formula; space group; case; theory; result
tetragonal Ca1 In2 Sb4 Sn1; #121; at 300 K; ML-r2SCAN+rVV10; isotopically pure lattice thermal conductivity 1.23 W/(m K)
K2Zn3Sn3As4; I-42d; -; ML-r2SCAN+rVV10; mean lattice thermal conductivity with one isotope of each element at 300 K by the Boltzmann equation in r2SCAN 1.05 W/(m K)